Estimated by a model fitted to DFT

Q: What does ML-HSE06 give for Sb on interstitial sites in charge state +5 in GeO2 (α-quartz)?
A: The diffusion barrier is 1.67 eV.

Task: estimate the estimated HSE06 result for Nb migration by the vacancy mechanism in In2O3 in Ia-3 (bixbyite, on In's site, paired with a vacancy of In, charge -1).
Answer: migration barrier 3.17 eV

Q: What does ML-r2SCAN give for interstitial Se [+2] in Si in Fd-3m (diamond-cubic)?
A: The migration barrier is 1.67 eV.

Task: estimate the estimated HSE06 result for Br migration by the interstitial mechanism in BeO in P63mc (wurtzite, charge +1).
Answer: migration enthalpy 1.92 eV

Task: estimate the estimated HSE06 result for Mn atom at an interstitial site, q = 0 in HfO2 in P21/c (monoclinic).
Answer: long-range migration barrier 2.72 eV

Task: estimate the estimated r2SCAN result for mobile interstitial P [+1] in SiC (3C).
Answer: migration enthalpy 1.87 eV

Q: What does ML-r2SCAN give for Se migration by the vacancy mechanism in TiO2 in P42/mnm (rutile, on O's site, paired with a vacancy of O, charge 0)?
A: The kinetic barrier to long-range diffusion is 2.36 eV.

Task: estimate the surrogate r2SCAN result for vacancy-assisted Br on O sites (with V_O) carrying total charge -1 in hafnon, HfSiO4.
Answer: migration barrier 4.3 eV

Task: estimate the ML-HSE06 result for Te_O–V_O pair in charge state -2 in Sc2O3 (bixbyite).
Answer: migration enthalpy 3.68 eV

Q: What does ML-r2SCAN give for vacancy-assisted Si on As sites (with V_As) with charge +2 in InGaAs2 (ordered zinc-blende)?
A: The migration enthalpy is 2.08 eV.

Task: estimate the ML-r2SCAN result for Au(i), q = -1 in LiTaO3 in R3c (rhombohedral).
Answer: energy barrier for diffusion (excluding formation) 1.09 eV

Q: What does estimated HSE06 give for the Cu interstitial with charge 0 in YF3 in Pnma (orthorhombic)?
A: The long-range migration barrier is 0.69 eV.

Task: estimate the ML-predicted r2SCAN result for interstitially diffusing Ni with charge +1 in GaSb in F-43m (zinc-blende).
Answer: energy barrier for diffusion (excluding formation) 0.25 eV

Q: What does surrogate r2SCAN give for the +2 state of Be in interstitial configuration in LaAlO3 in R-3c (rhombohedral)?
A: The rate-limiting migration barrier is 1.46 eV.

Task: estimate the ML-r2SCAN result for the +1 state of interstitial Se in zinc-blende ZnTe.
Answer: migration energy 0.66 eV

Task: estimate the surrogate r2SCAN result for the O_Ta–V_Ta complex in Ta in Im-3m (bcc).
Answer: activation energy for migration 1.24 eV

Task: estimate the ML-r2SCAN result for C_N–V_N pair with charge 0 in Si3N4 in P63/m (β-phase).
Answer: rate-limiting migration barrier 5.04 eV

Q: What does surrogate HSE06 give for bromine migration by the interstitial mechanism in ZnS in F-43m (zinc-blende, charge +1)?
A: The rate-limiting migration barrier is 0.72 eV.

Task: estimate the ML-r2SCAN result for Ga_i with charge -1 in zinc-blende ZnSe.
Answer: rate-limiting migration barrier 0.97 eV

Task: estimate the ML-estimated r2SCAN result for B(i) carrying total charge -1 in Y2O3 (bixbyite).
Answer: migration barrier 1.85 eV

Task: estimate the ML-estimated HSE06 result for the +2 state of mobile interstitial Cu in rock-salt MgO.
Answer: migration barrier 0.64 eV

Q: What does surrogate r2SCAN give for interstitially diffusing Mn with charge +2 in SiGe, ordered as zinc blende (the real alloy is random)?
A: The kinetic barrier to long-range diffusion is 0.73 eV.

Q: What does ML-r2SCAN give for the +2 state of Ba_int in InGaZnO4 in P2/m (ordered crystalline)?
A: The energy barrier for diffusion (excluding formation) is 1.39 eV.

Q: What does surrogate HSE06 give for interstitial S atoms carrying total charge 0 in Cu2O (cuprite)?
A: The energy barrier for diffusion (excluding formation) is 0.78 eV.